Estimated by a model fitted to DFT

| Compound | Functional | Remark | Work of separation [J/m²] |
|---|---|---|---|
| F-43m ZnTe(110) on R-3 CaSnO3(01-12) | ML-estimated r2SCAN+rVV10 | - | 0.52 |
| bcc K (100)/trigonal SrMg2As2 (0001) | ML-estimated r2SCAN+rVV10 | this method failed a lab check: work of separation | 0.35 |
| chalcopyrite AgInTe2 (001)/cubic MgSe2 (100) | ML-estimated r2SCAN+rVV10 | - | 0.44 |
| hexagonal La (0001)/rhombohedral BaTiF6 (11-20) | ML-estimated r2SCAN+rVV10 | this method failed a lab check: work of separation | 1.17 |
| cubic TiC (100)/Pu2C3-type Y2C3 (100) | ML-estimated r2SCAN+rVV10 | - | 1.8 |
| cubic TiC (100)/cubic YH2 (111) | ML-estimated r2SCAN+rVV10 | - | 2.31 |
| tetragonal CuGaTe2 (110)/half-Heusler ZrCoBi (110) | ML-estimated r2SCAN+rVV10 | - | 1.9 |
| hexagonal SrPd5 (10-10)/hexagonal Ru (10-10) | ML-estimated r2SCAN+rVV10 | - | 4.23 |
| β′-NbRu (110)/CsCl-type SmRh (100) | ML-estimated r2SCAN+rVV10 | - | 4.51 |
| P6322 Ni3N(0001) on Fd-3m Ge(111) | ML-estimated r2SCAN+rVV10 | this method failed a lab check: work of separation | 3.04 |
| cubic NiMnSb (111)/A15 Nb3Te (111) | ML-estimated r2SCAN+rVV10 | - | 3.6 |
| rhombohedral LaCuO3 (11-20)/fcc Co (110) | ML-estimated r2SCAN+rVV10 | - | 3.06 |
| Ce (111)/TiO2 (001) (anatase type) | ML-estimated r2SCAN+rVV10 | this method failed a lab check: a work of adhesion's change between two substrates | 2.38 |
| Im-3m Nb(100) on P4132 Ta3Al2C(100) | ML-estimated r2SCAN+rVV10 | - | 4.89 |
| orthorhombic CuTe (001)/delafossite PtCoO2 (11-20) | ML-estimated r2SCAN+rVV10 | - | 0.89 |
| monoclinic MoO2 (010)/trigonal GeO2 (10-10) | ML-estimated r2SCAN+rVV10 | this method failed a lab check: work of separation | 2.04 |